At the ML-r2SCAN+rVV10 level, the interface between Cd (0001) and Sr-terminated SrHfO<sub>3</sub> (010) (remark: this method failed a lab check) shows a work of separation of 0.66 J/m².
According to ML-r2SCAN+rVV10, the interface between Al<sub>3</sub>Sc (111) and MoB (110) (remark: this method failed a lab check) has a work of separation of 3.13 J/m².
According to ML-r2SCAN+rVV10, RuAl(110) on B2O3(01−11) (trigonal boria structure) (remark: this method failed a lab check) has a work of separation of 0.45 J/m².
According to ML-r2SCAN+rVV10, the interface between Pt (001) and ε-TaN-type TaN (10−11) (remark: this method failed a lab check) has a work of separation of 4.25 J/m².
According to ML-r2SCAN+rVV10, the interface between Cu (111) and α-cristobalite-type SiO<sub>2</sub> (101) (remark: this method failed a lab check) has a work of separation of 0.31 J/m².
At the ML-r2SCAN+rVV10 level, the interface between Ag (001) and WC-terminated W<sub>2</sub>C (110) (remark: this method failed a lab check) shows a work of separation of 2.44 J/m².
According to ML-r2SCAN+rVV10, the interface between Ba (110) and YAlO<sub>3</sub> (001) (remark: this method failed a lab check) has a work of separation of 1.15 J/m².
According to ML-r2SCAN+rVV10, the interface between Pt<sub>3</sub>Sn (111) and MoO<sub>2</sub> (010) (remark: this method failed a lab check) has a work of separation of 0.85 J/m².
At the ML-r2SCAN+rVV10 level, the interface between Pb (111) and CaTiO<sub>3</sub> (100) (remark: this method failed a lab check) shows a work of separation of 0.48 J/m².
At the ML-r2SCAN+rVV10 level, the interface between Rh (001) and S-terminated Ti<sub>2</sub>SC (0001) (remark: this method failed a lab check) shows a work of separation of 2.86 J/m².
At the ML-r2SCAN+rVV10 level, the interface between Be (0001) and ReB<sub>2</sub> (11−20) (remark: this method failed a lab check) shows a work of separation of 4.33 J/m².
According to ML-r2SCAN+rVV10, the interface between Na (110) and SrHfO<sub>3</sub> (001) (remark: this method failed a lab check) has a work of separation of 0.68 J/m².
According to ML-r2SCAN+rVV10, Ni(111) on Si-ended RuSi(111) (caesium chloride structure) (remark: this method failed a lab check) has a work of separation of 3.70 J/m².
At the ML-r2SCAN+rVV10 level, the interface between Al (111) and CaSnO<sub>3</sub> (001) (remark: this method failed a lab check) shows a work of separation of 2.13 J/m².
At the ML-r2SCAN+rVV10 level, the interface between Ir (111) and V-terminated V<sub>2</sub>AlC (0001) (remark: this method failed a lab check) shows a work of separation of 6.46 J/m².
At the ML-r2SCAN+rVV10 level, the interface between Ga (010) and LaInO<sub>3</sub> (100) (remark: this method failed a lab check) shows a work of separation of 1.44 J/m².